compound, space group, functional, solar energy absorption of an opaque layer [%]
Y3RhGe2, Cmmm, ML-r2SCAN, 45.0
Mo3Ta3N, #227, ML-r2SCAN, 38.4
Ca2MgNi2, #71, ML-r2SCAN, 38.6
Mg2PdSi2, #12, ML-r2SCAN, 45.9
Mg12Be4Nb3Si8Tc4Mo, Pmm2, ML-r2SCAN, 49.5
SrAl3Ge, I4mm, ML-r2SCAN, 40.0
TaV2C, #12, ML-r2SCAN, 41.9
Ca2RhAg, Fm-3m, ML-r2SCAN, 31.4